The numbers that follow are not calculations or measurements: all are machine-learned estimates of what the specified method would give. Some random noise has been added.

Result for one vanadium atom in place of a host Mo atom in the first coordination shell of the S monovacancy in bulk 2H-MoS2, ML-HSE06 level, neutral complex binding energy: about 1.4 eV.
The short answer is that the ML-HSE06 trapping energy (energy released when the neutral cluster binds one more neutral interstitial) for the Cr_i defect added to the vacancy-dopant cluster AsV in Ge (Fd-3m) is about 3.1 eV.
For a system consisting of the interface between Ni(001) and TiO2-ended cubic perovskite-type SrTiO3(001) containing S impurities at 1.2e15 cm⁻² (remark: not checked against measurements), the ML-r2SCAN relaxed film-substrate work of separation is about 0.03 J/m2.
Applied to Ru on Ge(111) with one Ga atom in place of a host Ge atom at the interface (remark: an idealized interface), ML-r2SCAN gives the segregation energy per dopant atom as -0.78 eV.
This section concerns the nearest-neighbour pair of substitutional Ge on the Ti site and an interstitial C atom in TiO2 (I41/amd), whose neutral-pair binding energy in ML-HSE06 is 0.6 eV.
ML-r2SCAN+rVV10 predicts the interfacial work of separation (both surfaces relaxed, impurity retained by the one that binds it more strongly) for Pt(111) on SrMoO4(001) (scheelite structure) with 13.8 H atoms per square nanometre where the two meet (remark: this method failed a lab check: a work of adhesion's change between two substrates) to be 0.2 J/m².
The ML-r2SCAN relaxed adhesion energy (work per area to split the interface, minimized over which surface keeps the impurity) for Cd(0001) bonded to zinc blende-type SiC(110) with 3.7e14 atoms/cm² of F in between (remark: not checked against measurements) is 1.18 J/m2.
The ML-HSE06 value of the defect binding energy (pair and separate parts all uncharged, positive means bound) for the 1NN complex of the Ti_Hf substitutional defect with an empty O lattice site in polar orthorhombic HfO2 is 0.34 eV.
The relaxed work of separation (impurity left on the energetically preferred surface) that ML-r2SCAN assigns to Ta(110) in contact with ZrO2-ended cubic perovskite-type BaZrO3(001) across an interface containing 7.1 Cl atoms per square nanometre (remark: not checked against measurements) is 0.1 J/m2.
If you need the best-site segregation energy (interface minus semiconductor interior) for substitutional Sn on the Si site at the plane of contact between Ti3Cu4 and Si(110) (remark: an idealized interface), ML-r2SCAN gives about -1.3 eV.
If you need the film-substrate work of separation (including relaxation, with the impurity remaining on the surface where it is more stable) for Rh(111) in contact with TiO2(110) (rutile structure) across an interface containing a sheet density of 9.1e14 F atoms per cm² (remark: not checked against measurements), ML-r2SCAN gives 0.77 J/m².
The predicted dopant segregation energy (positive if the dopant prefers the semiconductor interior to every interface site) for Sn occupying one Si site at the interface of Cd on Si(001) (remark: an idealized interface), using ML-r2SCAN, is -0.5 eV.
Entry for Ba substituting for Al with one Li atom in an interstitial position as its nearest neighbour in LaAlO3: ML-HSE06 binding energy (separated minus paired, all defects neutral) = 4.35 eV.
The predicted relaxed interfacial work of separation for bixbyite-type In2O3(110) coated with Ni(001), with 6.9 atoms of N per square nanometre at the boundary (remark: not checked against measurements), using ML-r2SCAN, is 1.02 J/m².
Result for the Li-on-La substitution as a nearest neighbour of one Ta atom in an interstitial position in LaAlO3, ML-HSE06 level, complex binding energy (sum of the two neutral formation energies minus that of the neutral pair): about 9.2 eV.
System: Sb on a host lattice site at the interface between PtGe2 (CaCl2 type) and Si(110) (remark: an idealized interface); functional: ML-r2SCAN; interfacial dopant segregation energy: about -1.03 eV.
